Learned estimates of DFT results for real and hypothetical materials (not first-principles results).

With ML-r²SCAN, we obtain for CeF6Hg3Se2 (space group C2/m, #12) an estimated least direct gap slope with log volume of -0.4 eV.
Calculations on the copper cadmium tin oxide Cu3CdSn4O12 (space group C2/c, #15) with ML-r²SCAN yield an estimated least direct gap slope with log volume of -2.3 eV.
With ML-r2SCAN+rVV10, we obtain for BaYAgS3 (space group C2) an estimated least direct gap slope with log volume of 2.3 eV.
Calculations on the lanthanum cadmium indium telluride LaCdInTe3 (space group Cmcm, #63) with ML-r2SCAN+rVV10 yield an estimated least direct gap slope with log volume of 2.8 eV.
With ML-r²SCAN, we obtain for the gold iridium oxide AuIrO2 (space group P63/mmc, #194) an estimated least direct gap slope with log volume of -1.8 eV.
With ML-r2SCAN+rVV10, we obtain for C14H26CoTc6 (space group P-1) an estimated least direct gap slope with log volume of 0.2 eV.
With ML-r²SCAN, we obtain for AsIn2LiO6 (space group R3, #146) an estimated least direct gap slope with log volume of -6.6 eV.
With ML-r²SCAN, we obtain for the barium gallium aluminum sulfide BaGaAlS4 (space group C2, #5) an estimated least direct gap slope with log volume of 0.6 eV.
With ML-r2SCAN+U, we obtain for the bismuth lanthanum tin oxide BiLa2SnO6 (space group P1, #1) an estimated least direct gap slope with log volume of 1.7 eV.
Calculations on barium dihydride (space group P63/mmc, #194) with ML-r²SCAN yield an estimated least direct gap slope with log volume of 0.4 eV.
With ML-r²SCAN, we obtain for BiSc2NbO8 (space group Cmmm) an estimated least direct gap slope with log volume of -5.4 eV.
Calculations on Mg3Pd(OH)6Cl2 (space group C2/m) with ML-r²SCAN yield an estimated least direct gap slope with log volume of -0.4 eV.